* Cs₂MnSn₃O₈ (No. 6): ML-r2SCAN+U shifted to the HSE06 gap direct absorption onset at α = 10 μm⁻¹ 5.22 eV
* Cs₃VCl₆ (No. 14): ML-r2SCAN+U shifted to the HSE06 gap direct absorption onset at α = 10 μm⁻¹ 5.02 eV